Estimated by a model fitted to DFT

P-3m1 Sb2Te(0001) on Fm-3m Mg2Si(111) by estimated r2SCAN+rVV10 (remark: this method failed a lab check: work of separation) → work of separation per unit area 0.72 J/m²
TiW(100) [bcc (100)] on top of PbTe(110) by estimated r2SCAN+rVV10 (remark: this method failed a lab check: work of separation) → work of separation per unit area 1.84 J/m²